Surrogate-model predictions

Task: estimate the ML-r2SCAN+rVV10 result for R32 Ni3Se2(10-11) on Fm-3m TiC(100).
Answer: work of separation W_sep 1.62 J/m^2

Q: What does ML-r2SCAN+rVV10 give for WC-type ZrTe(10-10)/cubic KZnF3(110) (remark: this method failed a lab check: work of separation)?
A: The work of separation W_sep is 0.55 J/m^2.

Task: estimate the ML-r2SCAN+rVV10 result for Fm-3m TiC(100) on I4/mmm Pa(110).
Answer: work of separation W_sep 3.35 J/m^2

Task: estimate the ML-r2SCAN+rVV10 result for β-Ba2TiO4(010)/zircon-type YVO4(110).
Answer: work of separation W_sep 1.21 J/m^2

Q: What does ML-r2SCAN+rVV10 give for Im-3m Cr(100) on R3m NiS(11-20)?
A: The work of separation W_sep is 3.73 J/m^2.

Q: What does ML-r2SCAN+rVV10 give for hexagonal Pt2Ge(10-10)/orthorhombic Ag2BaSnS4(001) (remark: this method failed a lab check: work of separation)?
A: The work of separation W_sep is 1.18 J/m^2.

Q: What does ML-r2SCAN+rVV10 give for fcc Au(111)/CsCl-type ThTe(110)?
A: The work of separation W_sep is 2.24 J/m^2.

Q: What does ML-r2SCAN+rVV10 give for R-3m RbLuSe2(0001) on R-3m Sr2NI(0001)?
A: The work of separation W_sep is 0.24 J/m^2.

Q: What does ML-r2SCAN+rVV10 give for MAX-phase V2GaC(0001)/trigonal Ni2In3(10-10)?
A: The work of separation W_sep is 3.85 J/m^2.

Q: What does ML-r2SCAN+rVV10 give for NiAl(110) on wurtzite-structured ZnO(10−10) (remark: this method failed a lab check: a work of adhesion's change between two substrates)?
A: The work of separation W_sep is 1.68 J/m^2.

Q: What does ML-r2SCAN+rVV10 give for cubic LaZn(110)/monoclinic YTaO4(001) (remark: this method failed a lab check: work of separation)?
A: The work of separation W_sep is 1.42 J/m^2.

Task: estimate the ML-r2SCAN+rVV10 result for Fm-3m SnTe(100) on Fm-3m Cs2SnCl6(100).
Answer: work of separation W_sep 0.17 J/m^2